Rough figures, taken from calculations and perturbed at random.

If approximate DFT-HSE06 is used for Sb migration by the interstitial mechanism in Si (Fd-3m, diamond-cubic, charge +1) (remark: In r2SCAN a form with the displaced host atom further from the guest, or the host further rearranged, lies up to 0.3 eV below the lowest compact form), the resulting 3D migration energy barrier E_m is about 0.78 eV.
Within approximate HSE06+SOC, the ΔE_c (In0.25Ga0.75P0.5Sb0.5 relative to InP) for the InP/In0.25Ga0.75P0.5Sb0.5 heterojunction grown on InP(001) comes to 0.3 eV.
Estimated lowest energy found relative to the nearest-neighbour configuration for defects 3.6 Å apart in charge state 0 for F on O's site next to N on O's site in monoclinic ZrO2 (P21/c) (approximate DFT-r2SCAN): about 0.1 eV.
Using approximate DFT-HSE06, we find that the charge-state transition level (-2/-3) under the CBM for a pair made of a titanium-for-hafnium substitution and a gallium-for-hafnium substitution in HfZrO4 (#7, an ordered alloy) is 0.88 eV.
The predicted E_b for (Hf_Al-O_N)^-2 from Hf_Al^-1 + O_N^-1 (energy released on pairing) for a pair made of an oxygen-for-nitrogen substitution and a hafnium-for-aluminum substitution in 2H-AlN, using approximate PBE0, is 1.4 eV.
When S substituting for As at the Al0.25Ga0.75As/GaAs(001) heterointerface (0.78×10¹⁴ per cm²) is treated with approximate DFT-r2SCAN, the interface segregation energy with respect to a bulk-like site in Al0.25Ga0.75As is about 0.0 eV.
If you need the energy of segregation from the silicon interior to the interface for Li as an interstitial at the interface of Si on Si0.75Ge0.25(001) (1.66×10¹⁴ per cm²) (remark: the alloy is an ordered stand-in), approximate DFT-r2SCAN gives about 0.0 eV.
In this work, the charge-state transition level (+1/0) referenced to the VBM for Sb on Si's site next to interstitial N in diamond cubic Si (Fd-3m) at the approximate DFT-HSE06 level is about 0.2 eV.
The approximate r2SCAN+rVV10 with HSE06 band edges value of the ΔE_v (Bi2Te3 relative to Bi2O2S) for a Bi2Te3 (0001)/Bi2O2S (110) heterostructure is 0.3 eV.
With exchange and correlation described by approximate DFT-r2SCAN, the metastable charge-state transition level (0/-1) referenced to the VBM for Al on Y's site next to Ge on Y's site in cubic Y2O3 (Ia-3) is 2.1 eV.
For the ΔE_c (AlGaAs2 relative to AgAuF4) of P-4m2 AlGaAs2(001) [zincblende (100)] on I4/mcm AgAuF4(100), approximate r2SCAN+rVV10 with HSE06 band edges yields 0.84 eV.
